Approximate values from a learned model for real and hypothetical materials (not calculations)

formula  symmetry  method  result
C₆H₈ZnLaF₄N₄  P1̄  ML-r2SCAN+rVV10  energy offset between the first and second valence bands 0.085 eV
Ba₂CuSb  Cc  ML-DFT (r2SCAN)  hole polaron binding energy 17.0 meV
Mg₂In₂O₅  Pna2₁  ML-DFT (r2SCAN)  second-order elastic constant C13 97 GPa
Y₂NbCo₂  C2/m  ML-DFT (r2SCAN)  product of resistivity and electron mean free path along the most favourable axis 19.3 ×10⁻¹⁶ Ω m²